Approximate values: calculated results with some random noise added.

Going by approximate r²SCAN, the highest saddle-point energy for solute jumps for diffusion of the In(B)-V(B) complex in zinc blende boron arsenide (3- charge state) (remark: The r2SCAN search in 216 sites also met a path whose top is at only about 3.4 eV) should be 1.1 eV.
With the approximate r²SCAN functional, the highest saddle-point energy for solute jumps for F migration by the vacancy mechanism in LaAlO3 (R-3c, rhombohedral, on O's site, paired with a vacancy of O, charge +3) (remark: The guest and the vacancy have formal charges of one sign, so they may repel, and be kept together only by the definition) works out to about 0.65 eV.
Turning to Zr migration by the vacancy mechanism in TaN (P-6m2, WC-type, on Ta's site, paired with a vacancy of Ta), the approximate r²SCAN highest saddle-point energy for solute jumps amounts to about 2.29 eV.
The approximate r²SCAN value of the highest saddle-point energy for solute jumps for diffusion of the S(N)-V(N) complex in wurtzite gallium nitride (2+ charge state) (remark: The guest and the vacancy have formal charges of one sign, so they may repel, and be kept together only by the definition) is 3.89 eV.
Based on approximate r²SCAN, the highest saddle-point energy for solute jumps for diffusion of the Ti(Ga)-V(Ga) complex in wurtzite gallium nitride (2- charge state) is estimated at about 1.4 eV.
Our approximate HSE06 estimate of the highest saddle-point energy for solute jumps for diffusion of the Hf(In)-V(In) complex in bixbyite indium(III) oxide (2- charge state) is 2.91 eV.
The highest saddle-point energy for solute jumps obtained with approximate r²SCAN for diffusion of the W(Ag)-V(Ag) complex in fcc silver (remark: The lowest form has the vacancy as far from the guest as the definition allows, so they may repel, and be kept together only by the definition) is 1.40 eV.
System: diffusion of the Y(Sn)-V(Sn) complex in rutile tin dioxide (5- charge state) (remark: r2SCAN's barrier changed by -0.40 eV from the smaller supercell to the larger, so it may not be converged in the cell's size; The guest and the vacancy have formal charges of one sign, so they may repel, and be kept together only by the definition); functional: approximate HSE06; highest saddle-point energy for solute jumps: 1.93 eV.
The short answer is that the approximate r²SCAN highest saddle-point energy for solute jumps for P migration by the vacancy mechanism in NiSi (Pnma, orthorhombic, on Si's site, paired with a vacancy of Si) is 1.05 eV.
